Throughout this document, values are a machine-learned model's estimates of what the named functional would produce, not calculations or measurements. Some random noise has been added.

The estimated r2SCAN impurity-modified work of separation for Pt(001) bonded to Sr-ended orthorhombic perovskite-type SrHfO3(101) with Si at 0.89 monolayer coverage in between (remark: not checked against measurements) is 1.26 J/m2.
Note that the estimated r2SCAN dopant segregation energy (positive if the dopant prefers the semiconductor interior to every interface site) for substitutional C on the Si site at an interface site in the La4Rh3/Si(111) stack (remark: an idealized interface) is -0.68 eV.
At the estimated r2SCAN+rVV10 level, the work of separation after relaxation for Y-ended YB2(11-21) (aluminium diboride structure) covered first with S impurities at 2.1e14 cm⁻² and then with NiAl(110) (remark: this method has passed no lab check, and failed one on pairs that react) is about 1.3 J/m².
For the Cr-on-Ge substitution paired with one W atom in an interstitial position at nearest-neighbour distance in SiGe, ordered as zinc blende (the real alloy is random), the estimated HSE06 complex binding energy (sum of the two neutral formation energies minus that of the neutral pair) is 2.2 eV.
Q: What is the estimated HSE06 binding energy (neutral pair relative to its separate neutral parts, positive if bound) for the nearest-neighbour pair of an extra Nb atom between lattice sites and interstitial Ta in germanium? A: about 1.6 eV.
The predicted incremental interstitial binding energy for a vacancy with three In on neighbouring lattice sites in germanium after capturing an interstitial Au atom (remark: all defects neutral), using estimated HSE06, is 3.33 eV.
Q: What is the estimated r2SCAN segregation energy (minimum dopant energy over interface sites minus its energy within the semiconductor) for the C interstitial at the amorphous Al0.6Si0.4O1.7/Si(001) interface (remark: an idealized interface; a learned potential made the glass)? A: about -1.4 eV.
For a system consisting of an overlayer of Nb(110) on BaO-ended cubic perovskite-type BaTiO3(001) with an amount of O equivalent to 1.08 ML at the buried interface (remark: this method failed a lab check: a work of adhesion's change between two substrates), the estimated r2SCAN+rVV10 separation energy per unit area (after relaxation, impurity kept on the side that minimizes the energy) is about 0.8 J/m².
Note that the estimated HSE06 neutral-pair binding energy for the 1NN complex of a single Sn atom replacing Ge with O at a site normally held by Si in SiGe (F-43m) is 1.3 eV.
What does estimated r2SCAN+rVV10 give for the film-substrate work of separation (including relaxation, with the impurity remaining on the surface where it is more stable) of the Ta(110)/fluorite-type CaF2(111) stack with P at an areal density of 3.1 nm^-2 between the layers (remark: this method failed a lab check: a work of adhesion's change between two substrates)? about 0.6 J/m2.
The estimated HSE06 prediction for the defect-pair binding energy (all species neutral, positive for attraction) of substitutional Ni on the Ga site and the Sn-on-In substitution in adjacent positions in the InGaAs2 lattice is 0.4 eV.
System: an interstitial Li atom placed at the amorphous SiO2-on-Ge(001) interface (remark: an idealized interface; a learned potential made the glass); functional: estimated r2SCAN; interfacial dopant segregation energy: -2.7 eV.
For the bulk-to-interface transfer energy (dopant energy at the best interface site minus that in the semiconductor) of a single H interstitial at the boundary between Ge(111) and a film of Gd5Si3 (remark: an idealized interface), estimated r2SCAN yields -1.9 eV.
In the case of a defect pair in SiGe, ordered as zinc blende (the real alloy is random) with Nb at a site normally held by Ge next to Mn at a site normally held by Ge, the association energy (energy released on pairing, with all species neutral) from estimated HSE06 is 1.4 eV.
The entry for vanadium at a site normally held by Si and the S-on-Ge substitution side by side in SiGe, ordered as zinc blende (the real alloy is random) records the estimated HSE06 pair stabilization energy (energy saved by combining two neutral defects into a neutral complex) as 2.0 eV.
The neutral complex binding energy that estimated HSE06 assigns to a pair of adjacent defects in SiGe comprising one Au atom in an interstitial position and Hf at an interstitial site is 1.9 eV.
Estimated r2SCAN | the Au_i defect at the Pd/Si(111) interface (remark: an idealized interface) | solute segregation energy (energy with the dopant at its preferred interface site less that with it in the semiconductor) | -2.1 eV
Property: segregation energy per atom (most stable interface position minus a position inside the semiconductor); system: P substituting for Ge at the plane of contact between YIn and Ge(110) (remark: an idealized interface); estimated r2SCAN value: -1.2 eV.
